formula & space group & case & theory & remark & result \\
\hline
Fm-3m Pt(111) on Im-3m Li(100) & - & - & ML-r2SCAN+rVV10 & this method failed a lab check & W_sep 3.46 J m-2 \\
amorphous Hf52Mg34Ti14 oxide & - & - & ML-r2SCAN+rVV10 & a learned potential made the glass & mass density 7.08 g/cm3 \\
amorphous Hf64La29Ti7 oxide & - & - & ML-r2SCAN & a learned potential made the glass & static relative permittivity εr 21.3 \\
SnPdPtSe₄ & #107 & - & ML-HSE06 & - & estimated Eg 0.00 eV \\
BeCdGe₂As₄ & #82 & Li at an interstitial site & an ML model of the study of a defect (r2SCAN, against HSE06's band edges) & further charges may be stable & defect formation energy (DFE) with EF at the center of the band gap, under defect-favoring growth conditions 0.79 eV \\
Bi3InSe6 & Cmc21 & (010) surface, from the bulk band edges & ML-HSE06 & - & ionisation energy 6.10 eV \\
RbPt₄Ge₄ & #87 & - & ML-r2SCAN & - & bulk modulus 107 GPa \\
melt-quenched amorphous Ge–Si–Se (35 at.% Ge, 22 at.% Si and 43 at.% Se) & - & - & an ML model of a learned potential & - & mass density 4.01 g/cm3 \\
melt-quenched amorphous tin tantalum oxide (Ta/(Sn+Ta) = 0.04) & - & - & ML-r2SCAN & a learned potential made the glass & formation energy per atom -1.90 eV/atom \\
P63/mmc Tb(0001) on P63mc BeO(0001)A & - & - & ML-r2SCAN+rVV10 & this method failed a lab check & W_sep 2.28 J m-2 \\
IrO₂/6H-SiC(000-1) contact & - & - & ML-r2SCAN & - & interface energy E_int -3.83 J m-2 \\
amorphous Si51B28In21 oxide & - & - & ML-r2SCAN with HSE06's shift & a learned potential made the glass; this method failed a lab check & estimated E_Tauc 4.78 eV \\
melt-quenched amorphous Ta–Cu–Si–P (42 at.% Ta, 18 at.% Cu, 16 at.% Si and 24 at.% P) & - & - & ML-r2SCAN & a learned potential made the glass & mass density 10.89 g/cm3 \\
Ba₂Ti₂Se₅ & #74 & - & ML-r2SCAN+U & - & Drude plasma frequency 0.76 eV \\
a-Co–Fe–Si–B (67 at.% Co, 14 at.% Fe, 7 at.% Si and 12 at.% B) & - & - & ML-r2SCAN & a learned potential made the glass & formation energy per atom 0.00 eV/atom \\
Hf₈IrGa₂ & #12 & - & ML-r2SCAN & - & estimated Eg 0.00 eV \\